Calculated results with some random noise added

formula & space group & system & theory & remark & result \\
\hline
C (carbon) & Fd-3m, #227 & C(i)-Al(C) & approximate HSE & - & Ec − ε(−/0) 2.6 eV \\
m-zirconium(IV) oxide & - & Ge(Zr)-Al(Zr) & approximate HSE & the host may rearrange around Al_Zr–Ge_Zr(+1) & ε(0/+) − Ev 0.57 eV \\
α-aluminum(III) oxide & R-3c, #167 & V(O)-N(O) & approximate HSE & - & ε(0/+) − Ev 4.53 eV \\
α-quartz silicon(IV) oxide & - & interstitial Ge (Ge(i)) diffusion, 2+ charge state & approximate r²SCAN & - & migration energy barrier along the [0 0 1] direction 0.22 eV \\
HfZrO4 (hafnium zirconate) & Pc, #7 & La(Hf)-La(Hf), chemically ordered alloy & approximate HSE & the host may rearrange around La_Hf–La_Hf(+2); the host may rearrange around La_Hf–La_Hf(0); La_Hf–La_Hf can rearrange into a lower defect & ε(0/2+) − Ev 0.59 eV \\
wurtzite gallium mononitride & - & interstitial B (B(i)) diffusion, 1+ charge state & approximate r²SCAN & - & migration energy in the (0 0 1) plane 0.8 eV \\
diamond-cubic germanium & - & H(i)-P(Ge) & approximate HSE & at or just beyond a band edge in HSE06 & ε(0/2+) − Ev 0.34 eV \\
zinc blende gallium monophosphide & - & V(P)-S(P) & approximate HSE & the host may rearrange around S_P–v_P(0); S_P–v_P(-1) can rearrange into a lower defect; the host may rearrange around S_P–v_P(-1); S_P–v_P can rearrange into a lower defect & acceptor ionization energy (−/0) 1.73 eV \\